According to ML-r²SCAN, Ru₂SrAl₃ [Cmmm, no. 65] has a bandgap calculated with spin–orbit coupling (SOC) of 0.00 eV.

According to ML-HSE06, HfBe2W3O10 [P-1] has a bandgap calculated with spin–orbit coupling (SOC) of 1.81 eV.

According to ML-r2SCAN+rVV10, AgCuAl2S4 [I-42m] has a bandgap calculated with spin–orbit coupling (SOC) of 1.69 eV.

At the ML-r²SCAN level, Ba₅Sr₄Mg [P4/mmm, no. 123] shows a bandgap calculated with spin–orbit coupling (SOC) of 0.01 eV.

According to ML-HSE06, Ba₅Ga₄Te₄S₇ [Imm2, no. 44] has a bandgap calculated with spin–orbit coupling (SOC) of 1.99 eV.

At the ML-r²SCAN level, Ca₄Al₂Ga₅ [P2/m, no. 10] shows a bandgap calculated with spin–orbit coupling (SOC) of 0.00 eV.

According to ML-HSE06, YBi3Mo2O12 [C2/c] has a bandgap calculated with spin–orbit coupling (SOC) of 3.72 eV.

According to ML-HSE06, FrSiF5 [Imm2] has a bandgap calculated with spin–orbit coupling (SOC) of 8.60 eV.